Estimated by a model fitted to DFT

4H-SiC (space group P63mc), nearest-neighbor pair of chlorine at a carbon site and silver at a carbon site by ML-predicted HSE06 => binding energy (positive if they attract) (Ag_C(0) + Cl_C(+3) → Ag_C–Cl_C(+3)) 0.71 eV
rutile GeO2 (space group P42/mnm), Be on Ge's site next to Zr on Ge's site by ML-estimated HSE06 => binding energy (positive if they attract) (Fermi level at the conduction band's bottom) 0.29 eV